* CaMn3Br8 [R-3m]: ML-r2SCAN+U+rVV10 shifted to the HSE06 gap ordinary refractive index at 589 nm 1.97
* Cs3KRb2Ge6Bi6 [P3m1]: ML-r2SCAN shifted to the HSE06 gap with spin–orbit coupling ordinary refractive index at 589 nm 3.97
* Ba2BiTaO6 [No. 99]: ML-r2SCAN shifted to the HSE06 gap with spin–orbit coupling ordinary refractive index at 589 nm 2.30
* Ba2Ca3Pb14Se19 [No. 79]: ML-r2SCAN+rVV10 shifted to the HSE06 gap ordinary refractive index at 589 nm 4.63
* AgMn2InS4 [No. 121]: ML-r2SCAN shifted to the HSE06 gap ordinary refractive index at 589 nm 2.52
* NaLaMgF6 [P3]: ML-r2SCAN shifted to the HSE06 gap ordinary refractive index at 589 nm 1.49
* NaIr2F11 [No. 140]: ML-r2SCAN shifted to the HSE06 gap ordinary refractive index at 589 nm 1.87
* Cs2KAu3As2 [No. 166]: ML-r2SCAN+rVV10 shifted to the HSE06 gap ordinary refractive index at 589 nm 3.60
* La2O2Po [No. 194]: ML-r2SCAN shifted to the HSE06 gap ordinary refractive index at 589 nm 2.95
* Ba6Hf2SnSe12 [No. 166]: ML-r2SCAN+rVV10 shifted to the HSE06 gap ordinary refractive index at 589 nm 2.99
* MgTc2O8 [No. 164]: ML-r2SCAN+rVV10 shifted to the HSE06 gap ordinary refractive index at 589 nm 2.09
* Fr2SnP2S6 [No. 164]: ML-r2SCAN+rVV10 shifted to the HSE06 gap ordinary refractive index at 589 nm 2.70
* Cs2SbOF5 [No. 173]: ML-r2SCAN+rVV10 shifted to the HSE06 gap ordinary refractive index at 589 nm 1.51
* Ba4Cr2TiS9 [P321]: ML-r2SCAN shifted to the HSE06 gap ordinary refractive index at 589 nm 2.90
* Rb2GdYTe4 [No. 150]: ML-r2SCAN+rVV10 shifted to the HSE06 gap ordinary refractive index at 589 nm 2.85
* potassium hexafluororhenate(IV) [No. 87]: ML-r2SCAN+U+rVV10 shifted to the HSE06 gap ordinary refractive index at 589 nm 1.53
* Y2OS2 [No. 129]: ML-r2SCAN shifted to the HSE06 gap with spin–orbit coupling ordinary refractive index at 589 nm 2.59
* RbSr(CO3)F [No. 189]: ML-r2SCAN shifted to the HSE06 gap ordinary refractive index at 589 nm 1.57
* Ga2SiS [No. 122]: ML-r2SCAN shifted to the HSE06 gap ordinary refractive index at 589 nm 3.58
* Cs2TcI2Cl4 [No. 139]: ML-r2SCAN+rVV10 shifted to the HSE06 gap ordinary refractive index at 589 nm 2.11
* NH4CsCl2 [No. 141]: ML-r2SCAN shifted to the HSE06 gap ordinary refractive index at 589 nm 1.59
* K4Zr2Co2SO7 [P-3m1]: ML-r2SCAN+U shifted to the HSE06 gap ordinary refractive index at 589 nm 2.01
* PtSe2O6F2 [No. 147]: ML-r2SCAN+rVV10 shifted to the HSE06 gap ordinary refractive index at 589 nm 1.99
* Mg7Cd21CuBS30 [No. 115]: ML-r2SCAN shifted to the HSE06 gap ordinary refractive index at 589 nm 2.36